Surrogate-model predictions

A fluorine atom occupying an oxygen site beside a bromine atom occupying an oxygen site in monoclinic HfO2 (space group P21/c) was studied in ML-estimated HSE06 (remark: shallow levels aren't counted), where its thermodynamic charge transition level (+4/+2) from the valence band equals 0.54 eV.